Machine-learning estimates for real and hypothetical materials (not first-principles results):

Formula	Symmetry	Method	Remark	Result
SrLu2Na3	P4/mmm	ML-r²SCAN	-	intraband plasma frequency 3.06 eV
Ni(001)/MgTiO₃(101̄4)	-	ML-r2SCAN+rVV10	this method failed a lab check	ideal work of separation 1.46 J/m^2
LaCo₆Bi₆	Pmm2	ML-r2SCAN+rVV10	-	estimated E_g 0.00 eV
monolayer TiS₃ in contact with Co(101̄0)	-	ML-r2SCAN+rVV10	-	W_ad (unrelaxed) 3.09 J/m^2